Ba24Sr7ZnO32 in R3m
functional: ML-HSE06 hybrid DFT
reflectance in the transparent region below the gap: 0.097

K₂TiSe₃ in #15
functional: ML-r2SCAN and r2SCAN+rVV10
reflectance in the transparent region below the gap: 0.170

BaAcBO₄ in #19
functional: ML-r2SCAN meta-GGA
reflectance in the transparent region below the gap: 0.098

Nd₃LuSc₄O₁₂ in #6
functional: ML-r2SCAN meta-GGA
reflectance in the transparent region below the gap: 0.129

Sn2(BiF4)F3 in Pnma
functional: ML-r2SCAN and r2SCAN+rVV10
reflectance in the transparent region below the gap: 0.083

Na₂DyF₅ in #62
functional: ML-HSE06 hybrid DFT
reflectance in the transparent region below the gap: 0.0325

AcInTeO₆ in #2
functional: ML-HSE06 hybrid DFT
reflectance in the transparent region below the gap: 0.089

ScTaO₃S in #8
functional: ML-HSE06 hybrid DFT
reflectance in the transparent region below the gap: 0.152

CsSc₆MnP₄O₂₂ in #24
functional: ML-r2SCAN+U and HSE06
reflectance in the transparent region below the gap: 0.083

Ca₂CdN₂ in #139
functional: ML-HSE06 hybrid DFT
reflectance in the transparent region below the gap: 0.176

(NH₄)₂Lu₂La₂P₄O₁₆(OH)₂ in #2
functional: ML-HSE06 hybrid DFT
reflectance in the transparent region below the gap: 0.0633

Ni₃Mo₂O₉ in #62
functional: ML-HSE06 hybrid DFT
reflectance in the transparent region below the gap: 0.111